Machine-learning estimates, not calculations

We ran estimated r2SCAN+rVV10 on F4̄3m CdTe(110)/Fm3̄m K₂PdCl₆(100) and found that its interface separation energy is 0.3 J/m2.